Estimated by a model fitted to DFT

| compound | system | functional | remark | result |
|---|---|---|---|---|
| monoclinic HfO2 | nearest-neighbour pair of the F_i defect and substitutional P on the Hf site | ML-estimated HSE06 | shallow levels aren't counted | +2/+1 charge-state transition energy above the VBM 0.29 eV |
| 4H-SiC | single N atom replacing C as a nearest neighbour of Al at a site normally held by C | ML-HSE06 | shallow levels aren't counted | +2/+1 thermodynamic level (from VBM) 0.42 eV |